Properties predicted by machine learning for known or invented materials:

At the ML-GGA-PBEsol level, the (211) face of Nb5Al6Re5 intermetallic in Pm-3n shows an electron work function of 4.30 eV.
According to an ML model of a learned potential, glassy Ge32As13Se55 (at.%) has a density of 4.33 g cm⁻³.
According to an ML model of a dielectric-dependent hybrid with spin–orbit coupling, a Ca0.5Pb0.5GeO3/Na0.5Ag0.5TaO3 heterostructure on a (001) Ba0.5Ca0.5HfO3 substrate (remark: this method failed a lab check) has a barrier height for holes going from Ca0.5Pb0.5GeO3 to Na0.5Ag0.5TaO3 of 0.48 eV.
At the ML-r²SCAN+rVV10 level, Ta3Nb2Ga4Te5Se10 in Pmm2 shows a bulk elastic modulus of 35.2 GPa.
At the ML-r²SCAN+rVV10 level, glassy Al2O3–MgO–SiO2–B2O3 (54.3 mol% Al2O3, 22 mol% MgO, 20.5 mol% SiO2, 3.1 mol% B2O3) (remark: a learned potential made the glass) shows an energy of formation of -3.12 eV per atom.
At the ML-r²SCAN+U and HSE06 level, Cs8In4CoNi3O16 in P-6 shows an ε(0) of 10.1.
According to ML-r²SCAN, a dilute Hf solute in Fe in I-43m has a heat of solution with respect to the pure elemental solute of 0.12 eV.
According to ML-HSE, Ca3Hf3Mn8CoC9O48 in P3 has a high-frequency relative permittivity of 3.67.
At the ML-HSE level, CsNbO3 in C2/m shows an estimated energy gap of 4.87 eV.
At the ML-r²SCAN level, CaNi2Zn6 in P4/mmm shows a formation enthalpy of -0.19 eV per atom.
At the ML-r²SCAN+rVV10 level, Cr(110) on Mg-ended KMgF3(001) (cubic perovskite structure) (remark: this method failed a lab check) shows a work of separation (WoS) of 0.59 J/m².
According to ML-r²SCAN, Cd2ZnInAlAs2Se2Te in Cm has an ion-clamped dielectric constant (r²SCAN) of 8.2.
At the ML-r²SCAN+rVV10 with HSE06 band edges level, the pyrochlore-type La2Zr2O7(110)/tetragonal PbTiO3(100) interface shows a barrier height for holes going from La2Zr2O7 to PbTiO3 of -1.02 eV.
At the ML-r²SCAN+rVV10 level, glassy Si0.76Ca0.24O0.94N0.55 (remark: a learned potential made the glass) shows a density of 2.76 g cm⁻³.
According to ML-HSE, diiron triselenide in Pna21 has a high-frequency relative permittivity of 9.2.
At the ML-r²SCAN+rVV10 level, RhNbO4 in R-3 shows a formation enthalpy of -2.07 eV per atom.
At the ML-r²SCAN with HSE06 band edges level, C on Sb's site in TaRuSb in F-43m (remark: further charges may be stable) shows an acceptor level (0/-1) above E_v of 0.53 eV.
According to ML-HSE, magnesium beryllium oxide (MgBeO2) in I-42d has an estimated energy gap of 6.50 eV.
At the ML-r²SCAN level, W3SiO8 in I-42m shows a bulk elastic modulus of 254 GPa.
According to ML-r²SCAN, from the Fermi surface, Y10Ta6FeRu7 intermetallic in Immm has an average unscreened plasma frequency of 2.43 eV.
At the ML-r²SCAN level, glassy SiO2–HfO2–K2O (68.1 mol% SiO2, 25.5 mol% HfO2, 6.4 mol% K2O) (remark: a learned potential made the glass) shows an ε(0) of 6.58.
According to ML-r²SCAN, quasi-harmonic to first order, Co2Sn in Pnma has a mean linear thermal expansion coefficient at 300 K from r2SCAN of 16.6 ppm/K.
At the ML-r²SCAN+rVV10 with HSE06 band edges level, the rhombohedral MnTiO3(10-14)/tetragonal CuInS2(110) interface shows a barrier height for holes going from MnTiO3 to CuInS2 of -1.20 eV.
At the ML-r²SCAN level, Ga/Sn site exchange in yttrium gallium tin nitride (Y4GaSnN) in Cmcm (charge: 0) shows an antisite pair formation energy (nearby sites) of 0.50 eV.
According to ML-r²SCAN, the (011) surface of LiAu2Sn2 in Pmmn has an electron work function of 3.98 eV.
At the ML-r²SCAN level, Ta2Al2Co3Ni8Pt6 in I-42m shows a bulk elastic modulus of 227 GPa.
At the ML-r²SCAN level, the (010) face of platinum scandium sulfide (PtSc6S4) in Cmcm shows a surface energy of 1.01 J/m².
According to ML-r²SCAN+rVV10, the V(110)/SnO monolayer junction has an unrelaxed work of adhesion of 1.79 J/m².
At the ML-r²SCAN+U level, Mg4Sc3Bi3P12W2O48 in R3 shows a formation enthalpy of -2.63 eV per atom.
At the ML-r²SCAN level, Co12PdCu2 in C2/m shows a shear modulus G of 81 GPa.
At the ML-r²SCAN+rVV10 level, glassy Ge10Si35Te50Se5 (at.%) (remark: a learned potential made the glass) shows a Young's modulus of elasticity of 23.6 GPa.
According to ML-r²SCAN with HSE06 band edges, an interstitial H atom (H_i) in changchengite (BiIrS) (in the growth that favours it most) (remark: further charges may be stable) has a formation energy (E_F = E_g/2) of 1.45 eV.